# Learned estimates of DFT results for known or invented materials (not simulated directly)

ML-r2SCAN run on La3Te4/Cd2SeTe(110) finished: interface energy per unit area = 0.02 J/m^2
ML-r2SCAN run on PtSb/α-Ga2O3(0001) finished: interface energy per unit area = 1.34 J/m^2
ML-r2SCAN run on Sr/In2AsP(110) finished: interface energy per unit area = -2.81 J/m^2
ML-r2SCAN run on Rh/O-terminated diamond(110) finished: interface energy per unit area = 2.70 J/m^2
ML-r2SCAN run on VPd3/Ga2AsP(001) finished: interface energy per unit area = 0.26 J/m^2
ML-r2SCAN run on Ti2Ga/AlN(000-1) finished: interface energy per unit area = 1.72 J/m^2
ML-r2SCAN run on YSb on diamond(111) finished: interface energy per unit area = 3.41 J/m^2
ML-r2SCAN run on IrSn2/Cd2SeTe(110) finished: interface energy per unit area = 0.80 J/m^2